Estimates from a network trained on simulations for known or invented materials.

crystal & space group & system & theory & remark & trap level E_t − E_v (0/+) [eV] \\
\hline
SrSiO3 & Pm-3m & Fe on Sr's site & ML-HSE06 & further charges may be stable & 1.56 \\
orthorhombic beryllium vanadium oxide Be2VO4 & Cmce, no. 64 & substitutional zirconium impurity at the vanadium site & ML-r2SCAN with HSE06 band edges & further charges may be stable & 1.10 \\
ZnSnO3 & R-3 & Mg on Zn's site & ML-r2SCAN with HSE06 band edges & further charges may be stable & 0.43 \\
tetragonal cesium hafnium rhenium nitride CsHfReN4 & P-4m2, no. 115 & substitutional carbon impurity at the nitrogen site & ML-HSE06 & further charges may be stable & 0.59 \\